Machine-learning estimates, not calculations

When a complex of aluminum at a silicon site and a silicon interstitial in α-quartz SiO2 is calculated with surrogate HSE06, the binding energy of the -2 complex is -0.55 eV.
We ran ML-predicted HSE06 on Se on P's site next to Zr on Ga's site in zinc-blende GaP (space group F-43m) and found that its binding energy with the Fermi level at the valence band's top is -0.34 eV.
When Zn replacing a C atom next to a Cl_i interstitial in diamond is calculated with ML-predicted HSE06, the binding energy of the complex formed via Zn_C(0) + Cl_i(+1) → Zn_C–Cl_i(+1) is 3.2 eV.
When the Co interstitial, q = +1 in BN (zinc-blende) is calculated with ML-estimated HSE06, the diffusion barrier is 1.74 eV.